Surrogate-model predictions

compound & method & remark & work per unit area to separate the interface into two free surfaces [J/m^2] \\
\hline
Pbam Ru5Si3(010)/Cmc2_1 Bi2GeO5(110) interface & ML-predicted r²SCAN+rVV10 & this method failed a lab check: work of separation & 2 \\